Surrogate-model predictions

| compound | symmetry | case | method | result |
|---|---|---|---|---|
| 2H-MoS2 | P63/mmc | Fe on Mo's site next to interstitial H | ML-estimated HSE06 hybrid DFT | binding energy for Fe_Mo⁰ + Hᵢ⁺¹ -> (Fe_Mo–Hᵢ)⁺¹ (positive means attraction) 0.08 eV |
| zinc blende BAs | - | interstitial vanadium diffusion, doubly positive | ML-r2SCAN meta-GGA | migration barrier 2.81 eV |
| θ-Al₂O₃ | - | Taᵢ migration, net charge +4 | ML-estimated r2SCAN meta-GGA | migration barrier 1.81 eV |
| HfZrO₄ | #7 | substitutional N impurity at the O site next to interstitial Mn, ordered arrangement of the alloy atoms | estimated HSE06 hybrid DFT | binding energy for N_O⁻¹ + Mnᵢ⁰ -> (N_O–Mnᵢ)⁻¹ (positive means attraction) 0.28 eV |